{"formula": "Sc3AlGa8C2", "sg": "Fm-3m", "xc": "ML-DFT (r2SCAN)", "root mean square (RMS) electron velocity on the Fermi surface [×10⁵ m/s]": 5.3}
{"formula": "MoSnAs", "sg": "Fddd", "xc": "ML-DFT (r2SCAN)", "root mean square (RMS) electron velocity on the Fermi surface [×10⁵ m/s]": 3.3}
{"formula": "La3Ge2Si2", "sg": "C2/m", "xc": "ML-DFT (r2SCAN)", "root mean square (RMS) electron velocity on the Fermi surface [×10⁵ m/s]": 4.3}
{"formula": "MnFe3In", "sg": "P4mm", "xc": "ML-DFT (r2SCAN)", "root mean square (RMS) electron velocity on the Fermi surface [×10⁵ m/s]": 4.6}
{"formula": "Sr3Ga4Ge4", "sg": "C2/m", "xc": "ML-DFT (r2SCAN)", "root mean square (RMS) electron velocity on the Fermi surface [×10⁵ m/s]": 5.9}
{"formula": "ZrRhIrMg", "sg": "I-4m2", "xc": "ML-DFT (r2SCAN)", "root mean square (RMS) electron velocity on the Fermi surface [×10⁵ m/s]": 5.9}
{"formula": "SrCaZr7Ga7Pt4Au4", "sg": "P-6m2", "xc": "ML-DFT (r2SCAN)", "root mean square (RMS) electron velocity on the Fermi surface [×10⁵ m/s]": 3.0}
{"formula": "IrPtZn2", "sg": "P4/mmm", "xc": "ML-DFT (r2SCAN)", "root mean square (RMS) electron velocity on the Fermi surface [×10⁵ m/s]": 9}
{"formula": "Zn2CoPt", "sg": "P4/mmm", "xc": "ML-DFT (r2SCAN)", "root mean square (RMS) electron velocity on the Fermi surface [×10⁵ m/s]": 7.3}
{"formula": "PdSe2", "sg": "C222", "xc": "ML-r²SCAN+rVV10", "root mean square (RMS) electron velocity on the Fermi surface [×10⁵ m/s]": 3.8}
{"formula": "MgPd5S", "sg": "P4/mmm", "xc": "ML-DFT (r2SCAN)", "root mean square (RMS) electron velocity on the Fermi surface [×10⁵ m/s]": 4.3}
{"formula": "Rh5Te8", "sg": "P-3m1", "xc": "ML-DFT (r2SCAN)", "root mean square (RMS) electron velocity on the Fermi surface [×10⁵ m/s]": 4.0}